# Properties predicted by machine learning for known or invented materials (not calculations)

At the ML-r2SCAN level, LiLa4CuO4(CO3)2 (I-42m, no. 121) shows a high-frequency relative permittivity of 4.31.